Neural-network predictions for possibly hypothetical materials (not calculations):

With ML-r2SCAN meta-GGA, we obtain for Ba2 Ca9 Mg1 Pd24 in R-3m a volume of 19 Å³ per atom.

Calculations on Ba1 O8 Pt3 Sr1 in R-3m with ML-r2SCAN meta-GGA yield an electronic polarisability of 28 Å³ per formula unit.